1. orthorhombic NiIrPr₄ (space group No. 26): ML-r2SCAN, quasi-harmonic to first order mean linear thermal expansion at 300 K by r2SCAN 10.0 10⁻⁶/K
2. orthorhombic Nb₂BaO₆ (space group No. 35): ML-r2SCAN, quasi-harmonic to first order mean linear thermal expansion at 300 K by r2SCAN 8.9 10⁻⁶/K